Machine-learning estimates for possibly hypothetical materials (not simulated directly):

1. Cu2ScIO6 (space group R3), O vacancy defect (VO): ML-HSE (remark: further charges may be stable) donor level (+/0) above Ev 0.7 eV
2. ZnTe (space group P63mc), F at the Te position (FTe): ML-DD-RSH-CAM (remark: further charges may be stable) donor level (+/0) above Ev 1.7 eV
3. Lu(SeO3)F (space group P21/m), N at the O position (NO): ML-HSE (remark: further charges may be stable) donor level (+/0) above Ev 1.8 eV
4. HfO2 (space group P21/c), Si on Hf's site: ML-r2SCAN with HSE06 band edges (remark: further charges may be stable) donor level (+/0) above Ev 0.8 eV
5. LiBr·H2O (space group Cmcm), O interstitial (O_i): ML-HSE (remark: further charges may be stable) donor level (+/0) above Ev 0.8 eV
6. ZnSiAs2 (space group I-42d), P at the Si position (PSi): ML-HSE (remark: further charges may be stable) donor level (+/0) above Ev 1.3 eV
7. Be4ZnHg2Te7 (space group P42bc), Fe at the Zn position (FeZn): ML-r2SCAN with HSE06 band edges (remark: further charges may be stable) donor level (+/0) above Ev 0.1 eV
8. AgYTe₂ (space group P4̄2₁m, #113), thulium-for-silver substitution: ML-r2SCAN+rVV10 with HSE06 band edges (remark: further charges may be stable; 4f levels left out) donor level (+/0) above Ev 1.4 eV
9. La2ZrO5 (space group P21/c), La vacancy defect (VLa): ML-HSE (remark: further charges may be stable) donor level (+/0) above Ev 1.3 eV
10. CdGeAsP (space group Cc), Si on Ge's site: ML-HSE (remark: further charges may be stable) donor level (+/0) above Ev 0.0 eV
11. Bi4Ta2O11 (space group P-1), Ru at the Ta position (RuTa): ML-DD-RSH-CAM (remark: further charges may be stable) donor level (+/0) above Ev 0.7 eV
12. Sc2S3 (space group Fddd), Zr at the Sc position (ZrSc): ML-r2SCAN with HSE06 band edges (remark: further charges may be stable) donor level (+/0) above Ev 1.9 eV
13. YAgOSe (space group P4/nmm), O vacancy defect (VO): ML-HSE (remark: further charges may be stable) donor level (+/0) above Ev 1.8 eV
14. Mg2NbN3 (space group C2/m), Mg interstitial (Mg_i): ML-r2SCAN with HSE06 band edges (remark: further charges may be stable) donor level (+/0) above Ev 1.9 eV
15. Ga8BSbAs8 (space group Pmm2), As vacancy defect (VAs): ML-HSE (remark: further charges may be stable) donor level (+/0) above Ev 0.4 eV
16. AgIn5Te8 (space group P-42m), In on Te's site: ML-HSE (remark: further charges may be stable) donor level (+/0) above Ev 0.8 eV
17. Sr2DyNbO6 (space group P21/c), O vacancy defect (VO): ML-HSE (remark: further charges may be stable; 4f levels left out) donor level (+/0) above Ev 4.4 eV
18. BN (space group P63/mmc), O at the N position (ON): ML-r²SCAN (remark: further charges may be stable) donor level (+/0) above Ev 4.4 eV
19. Ca2SnO4 (space group I4/mmm), O vacancy defect (VO): ML-HSE (remark: further charges may be stable) donor level (+/0) above Ev 2.9 eV
20. Rb2Sn2BiAs (space group P3m1), As-on-Bi antisite (AsBi): ML-r2SCAN with HSE06 band edges (remark: further charges may be stable) donor level (+/0) above Ev 0.0 eV
21. AgSc5S8 (space group P-42m), interstitial Sc: ML-r2SCAN+rVV10 with HSE06 band edges (remark: further charges may be stable) donor level (+/0) above Ev 1.8 eV
22. AlTa3O9 (space group C2/c), Zr at the Al position (ZrAl): ML-HSE (remark: further charges may be stable) donor level (+/0) above Ev 4.9 eV
23. Li8N2Te (space group I41md), H at the Te position (HTe): ML-HSE (remark: further charges may be stable) donor level (+/0) above Ev 1.4 eV
24. ZnSnP2 (space group I-42d), Bi at the Sn position (BiSn): ML-HSE (remark: further charges may be stable) donor level (+/0) above Ev 0.9 eV
25. LiBC (space group P63/mmc), C vacancy defect (VC): ML-r2SCAN with HSE06 band edges (remark: further charges may be stable) donor level (+/0) above Ev 1.0 eV
26. YBiO4 (space group P2/c), Pm at the Bi position (PmBi): ML-HSE (remark: further charges may be stable; 4f levels left out) donor level (+/0) above Ev 1.0 eV
27. Ca3AlP3 (space group Pnma), Co on Ca's site: ML-r2SCAN with HSE06 band edges (remark: further charges may be stable) donor level (+/0) above Ev 0.3 eV
28. Y2Bi3Sb3Se12 (space group Pnma), Zr at the Y position (ZrY): ML-r2SCAN with HSE06 band edges (remark: further charges may be stable) donor level (+/0) above Ev 1.4 eV
29. Ag2InAlO4 (space group P-3m1), Si at the Al position (SiAl): ML-HSE (remark: further charges may be stable) donor level (+/0) above Ev 2.0 eV
30. LaMn2O4I (space group P4/mmm), I vacancy defect (VI): ML-r2SCAN with HSE06 band edges (remark: further charges may be stable) donor level (+/0) above Ev 1.5 eV
31. PbY2Si2S8 (space group Cc), Nb at the Si position (NbSi): ML-HSE (remark: further charges may be stable) donor level (+/0) above Ev 1.8 eV
32. C9H7NO4Zn (space group C2/c), Ba at the O position (BaO): ML-HSE (remark: further charges may be stable) donor level (+/0) above Ev 3.0 eV